Surrogate-model predictions

When Ce (111)/OsB2 (210) (ruthenium diboride structure) is calculated with ML-predicted r2SCAN+rVV10 (remark: this method has passed no lab check, and failed one on pairs that react), the reversible work per unit area to separate the interface into two free surfaces is 3.8 J m⁻².
When KZnF3 (110) [Pm-3m] covered by Ag (111) [Fm-3m] is calculated with ML-predicted r2SCAN+rVV10 (remark: this method failed a lab check: work of separation), the work per unit area to separate the interface into two free surfaces is 0.5 J m⁻².
When Hf2Ge (101) [I4/mcm] covered by In (110) [I4/mmm] is calculated with ML-predicted r2SCAN+rVV10, the work per unit area to separate the interface into two free surfaces is 2.1 J m⁻².
When ScVO4 (110) [I4_1/amd] covered by LiO (10-12) [P6_3/mmc] is calculated with ML-predicted r2SCAN+rVV10, the work per unit area to separate the interface into two free surfaces is 1.3 J m⁻².